Estimated by a model fitted to DFT

{"compound": "Pb(111)–NaF(001) interface", "method": "ML-estimated r2SCAN+rVV10", "remark": "this method failed a lab check: a work of adhesion's change between two substrates", "separation work [J/m²]": 0.24}
{"compound": "Fm-3m Ag(100) on Pnna GeAsSe(001)", "method": "ML-estimated r2SCAN+rVV10", "remark": "this method failed a lab check: work of separation", "ideal work of separation (W_sep) [J/m²]": 0.7}
{"compound": "I4/mmm WSi2(001) on Cmcm LaRh(010)", "method": "ML-estimated r2SCAN+rVV10", "ideal work of separation (W_sep) [J/m²]": 2.7}
{"compound": "R-3c IrF₃(10-14)/P2/c ScNbO₄(110) interface", "method": "ML-estimated r2SCAN+rVV10", "ideal work of separation (W_sep) [J/m²]": 2.39}
{"compound": "Ir(001)–NbSi₂(0001) interface", "method": "ML-estimated r2SCAN+rVV10", "remark": "this method has passed no lab check, and failed one on pairs that react", "separation work [J/m²]": 5.42}
{"compound": "Bi(0001)–WSi-terminated W₅Si₃(110) interface", "method": "ML-estimated r2SCAN+rVV10", "remark": "this method has passed no lab check, and failed one on pairs that react", "separation work [J/m²]": 2.1}
{"compound": "R-3 La4Ti3O12(0001) on R-3m Sr3V2O8(0001)", "method": "ML-estimated r2SCAN+rVV10", "ideal work of separation (W_sep) [J/m²]": 1.89}
{"compound": "P63/mmc Er(0001) on P63/mmc Zn(10-10)", "method": "ML-estimated r2SCAN+rVV10", "ideal work of separation (W_sep) [J/m²]": 2.57}
{"compound": "Pm-3m Ca3SnO(110) on F-43m BeS(110)", "method": "ML-estimated r2SCAN+rVV10", "ideal work of separation (W_sep) [J/m²]": 0.58}
{"compound": "C2/m Sr₂Ru₃O₁₀(10-1)/Fm-3m Pt(110) interface", "method": "ML-estimated r2SCAN+rVV10", "ideal work of separation (W_sep) [J/m²]": 2.44}
{"compound": "I4/mmm NbGa₃(001)/P6₃/mmc Hf(10-10) interface", "method": "ML-estimated r2SCAN+rVV10", "ideal work of separation (W_sep) [J/m²]": 3.75}
{"compound": "P4₂/mnm MoO₂(101)/P6₃/mcm Ti₅Si₃(10-10) interface", "method": "ML-estimated r2SCAN+rVV10", "ideal work of separation (W_sep) [J/m²]": 4.01}